Estimated by a model fitted to DFT

1. monoclinic HfO2, iodine-scandium pair (I_{O}–Sc_{Hf}): ML-estimated hybrid DFT (HSE06) (remark: shallow levels aren't counted) (2-/0) thermodynamic transition level above the valence band edge 5.29 eV